Surrogate-model predictions

polar orthorhombic HfO2, Si on Hf's site next to interstitial Na by ML-predicted HSE06 -> binding energy of the complex formed via Si_Hf(0) + Na_i(+1) → Si_Hf–Na_i(+1) 0.82 eV
Rh, In on the Rh site paired with a Rh vacancy, fcc by surrogate r2SCAN -> hopping barrier for long-range diffusion 2.04 eV
corundum (Al2O3), C_Al-Sc_Al pair by ML-predicted HSE06 -> binding energy (attraction positive) for C_Al(0) + Sc_Al(0) → C_Al–Sc_Al(0) 0.61 eV
zinc-blende GaAs, Si at an As site beside Cl in place of one As atom by ML-HSE06 -> reaction energy gain for Cl_As(0) + Si_As(-1) → Cl_As–Si_As(-1) 0.17 eV